Estimated by a model fitted to DFT

- cubic YB6(110)/β-Mn-type Mo3Al2C(110) interface: ML-estimated r2SCAN+rVV10 W_sep 3.85 J m⁻²
- I41md NbAs(103) on Fm-3m NaBr(100): ML-estimated r2SCAN+rVV10 (remark: this method failed a lab check: work of separation) W_sep 0.33 J m⁻²
- β-Co(111)/rhombohedral CaCN2(11-20) interface: ML-estimated r2SCAN+rVV10 (remark: this method failed a lab check: work of separation) W_sep 0.79 J m⁻²
- CrB-type TaB(001)/orthorhombic MoP2(021) interface: ML-estimated r2SCAN+rVV10 W_sep 3.12 J m⁻²
- orthorhombic GeS(001)/orthorhombic RuSb2(110) interface: ML-estimated r2SCAN+rVV10 W_sep 0.46 J m⁻²
- cubic Laves phase PrMg2(110)/chalcopyrite AgAlTe2(110) interface: ML-estimated r2SCAN+rVV10 (remark: this method failed a lab check: work of separation) W_sep 1.69 J m⁻²
- tetragonal MnIr(112)/orthorhombic CdP2(100) interface: ML-estimated r2SCAN+rVV10 (remark: this method failed a lab check: work of separation) W_sep 2.13 J m⁻²
- body-centered cubic Nb(110)/hexagonal Hf(0001) interface: ML-estimated r2SCAN+rVV10 W_sep 4.18 J m⁻²
- orthorhombic V2B3(010)/monoclinic Ga2O3(100) interface: ML-estimated r2SCAN+rVV10 (remark: this method failed a lab check: work of separation) W_sep 2.72 J m⁻²
- Rh(001) on ZrN(001) (rock salt structure): ML-estimated r2SCAN+rVV10 (remark: this method has passed no lab check, and failed one on pairs that react) W_sep 3.89 J m⁻²
- Im-3m Mo(100) on I41/amd ThCl4(001): ML-estimated r2SCAN+rVV10 (remark: this method failed a lab check: work of separation) W_sep 1.04 J m⁻²
- P-421m AgYTe2(001) on Fm-3m KCl(100): ML-estimated r2SCAN+rVV10 W_sep 0.24 J m⁻²